ML estimates for real and hypothetical materials:

| Compound | Space group | System | Theory | Remark | Result |
|---|---|---|---|---|---|
| Mn6IrAl | Amm2 | - | ML-DFT-r2SCAN | - | bulk modulus 106 GPa |
| Li2Sc12Sn3Se3S16 | P3m1 | - | ML-r2SCAN+rVV10 | - | bulk modulus 53 GPa |
| LiTl2Ga3F12 | P2_1/c | - | ML-r2SCAN+rVV10 | - | shear modulus 24.0 GPa |
| S in Al at 550 K | - | - | ML-DFT-r2SCAN | - | free energy of segregation to grain boundaries -1.06 eV |
| junction between SrSnO3 and Ba0.5Pb0.5Zr0.75Ge0.25O3 grown on SrTiO3(001) | - | - | an ML model of a dielectric-dependent hybrid + spin-orbit coupling | this method failed a lab check | hole barrier from the first layer into the second -1.39 eV |
| Ir2RhIn | I4/mmm | - | ML-DFT-r2SCAN | - | estimated band gap 0.00 eV |
| MgCu2/AlN(000-1) | - | - | ML-DFT-r2SCAN | - | interface energy 1.73 J/m² |
| crystalline Al3Ni/a-Al2O3 interface | - | - | ML-DFT-r2SCAN | a learned potential made the glass; this method failed a lab check | effective work function 3.64 eV |
| Ca2Y2Be6Cu | I4mm | - | ML-DFT-HSE06 | - | estimated band gap 0.00 eV |
| (104)-oriented ordered Mg0.5Hg0.5In surface | P4/mmm | - | ML-r2SCAN+rVV10 | - | work function 4.00 eV |
| Pt(111) on Na2O(110) (antifluorite structure) | - | - | ML-r2SCAN+rVV10 with HSE06 band edges | - | electron barrier 1.41 eV |
| Ba2MgWO6 | I4/m | - | ML-DFT-HSE06 | - | static permittivity 22.0 |
| amorphous nickel-copper-silicon (74 at.% Ni, 20 at.% Cu and 6 at.% Si) | - | - | ML-DFT-r2SCAN | a learned potential made the glass; the modulus is about 15% above a fully relaxed glass's | Young's modulus 118 GPa |
| BaZrSi3O9 | P-6c2 | Se substituting for O (SeO) | ML-r2SCAN with HSE06 band edges | further charges may be stable | transition level above valence band (0/-1) 5.65 eV |
| junction between SiGe (25% Ge) and Si0.875Ge0.09375Sn0.03125 grown on Si(001) | - | - | ML-HSE06 + spin-orbit coupling | this method failed a lab check | hole barrier from the first layer into the second 0.03 eV |
| Ta2V3Fe10Pt5 | P4/mmm | - | ML-DFT-HSE06 | - | estimated band gap 0.00 eV |
| (103)-oriented Cs4PoSe surface | P4/mmm | - | ML-r2SCAN+rVV10 | - | surface energy 0.23 J/m² |
| trigonal GeO2(10-11)/PbBrF(001) | - | - | ML-r2SCAN+rVV10 with HSE06 band edges | - | valence offset (film less substrate) -1.84 eV |
| SrMg5Au2 | Immm | - | ML-DFT-r2SCAN | - | estimated band gap 0.00 eV |
| non-crystalline scandia | - | - | ML-r2SCAN+rVV10 | a learned potential made the glass | Young's modulus 138 GPa |
| amorphous Ta73Hf10Zr9Ti8 oxide | - | - | ML-r2SCAN+rVV10 | a learned potential made the glass | formation energy -3.16 eV/atom |
| RuZn3/ZnTe(110) | - | - | ML-r2SCAN with HSE06 band edges | this method failed a lab check | electron barrier 1.12 eV |
| junction between In0.9375Ga0.0625As0.5P0.5 and GeSn (6.25% Sn) grown on Si0.5Ge0.5(001) | - | - | ML-HSE06 + spin-orbit coupling | this method failed a lab check | hole barrier from the first layer into the second -0.64 eV |
| crystalline Ir3Cu on amorphous HfSiO4 | - | - | ML-DFT-r2SCAN | a learned potential made the glass; this method failed a lab check | effective work function 5.26 eV |